Machine-learning estimates, not calculations

| Compound | Method | Work of separation [J/m²] |
|---|---|---|
| Gd2BiO2(101) on TmTl(110) | surrogate r2SCAN+rVV10 | 1.59 |